Estimates, from a fitted model

# ML-estimated Young's modulus [gigapascals]; ML-estimated bulk modulus B [GPa]; ML-estimated volume per atom [Å^3]
hexagonal Ti6InSmN4 (space group No. 194): 255 180 13.17
Sm2SO6: 123 120 12.58
Cr0.92Fe0.08 (space group Im-3m): 287 180 11.98
La3Al4Si6: 102 80 21.6
Nb0.96Mo0.04C0.964: 469 300 11.11
Al12Co4Mg5Si6Y5: 161 90 17.45
AlAu: 118 120 16.86
GeRh5C2: 195 240 12.06
Ti0.36Ta0.43V0.21C0.99B0.01: 502 280 10.48
Si0.03Sn0.97: 52 50 29.5
Hf2.27Co2Sn0.73: 187 150 16.89
ZnTiCo2Sb2: 146 120 17.35
K3AlO3: 51 49 17.46
Zn2Co: 133 110 13.78
Fe3.155Ni0.0014Co0.1435Ge: 163 140 12.21
GdNi2.15Fe0.85: 112 110 15.52
Tb2Co2Sn2C: 129 110 18.27
Ti0.75Hf0.25C: 440 240 11.11
LaAl0.26Ni4.74: 161 140 14.46
Pt0.47Rh0.53: 289 270 14.35
HoS2: 119 90 19.56
Au0.95Cu0.05: 80 170 16.75
Ta0.54Fe0.294Pt0.006Al0.16: 251 220 15.25
Hf0.67Zr0.33N: 396 250 11.72
Lu6Fe23: 161 120 14.55
Sc0.6Yb1.4Si2O7: 196 160 12.23
Al0.356Mn0.534B2: 402 200 7.89
ScCoGe5: 137 100 16.97
Ni4Sb7.4Si4.6: 121 100 20.4
Ca2CoAgN2: 121 90 16.46
Y4B3C2: 186 130 15.36
AlFe1.72Mn0.28B2: 268 170 9.41